Machine-learning estimates, not calculations

When Ni(001) on B-ended ScB2(11−21) (aluminium diboride structure) is calculated with estimated r2SCAN+rVV10 (remark: this method has passed no lab check, and failed one on pairs that react), the ideal work of separation (W_sep) is 4.89 J/m².

We ran estimated r2SCAN+rVV10 on the tetragonal TaTe4(100)/cubic PbTe(110) interface (remark: this method failed a lab check: work of separation) and found that its separation work is 0.45 J/m².

We ran estimated r2SCAN+rVV10 on the cubic Cr(100)/triclinic Nb2Se9(010) interface (remark: this method failed a lab check: work of separation) and found that its separation work is 2.69 J/m².

We ran estimated r2SCAN+rVV10 on the cubic La(111)/tetragonal Zr2Si(101) interface and found that its separation work is 2.52 J/m².

When the hexagonal Zr5Al3C(0001)/tetragonal LaOF(101) interface is calculated with estimated r2SCAN+rVV10 (remark: this method failed a lab check: work of separation), the separation work is 1.45 J/m².

When the cubic Ni(111)/monoclinic Bi2O3(010) interface is calculated with estimated r2SCAN+rVV10 (remark: this method failed a lab check: work of separation), the separation work is 1.03 J/m².

We ran estimated r2SCAN+rVV10 on Fm-3m TiC(100) on P41212 SiO2(001) (remark: this method failed a lab check: work of separation) and found that its separation work is 1.88 J/m².

When the cubic CaO(100)/orthorhombic AlGaN2(100) [wurtzite (11-20)] interface is calculated with estimated r2SCAN+rVV10, the separation work is 1.06 J/m².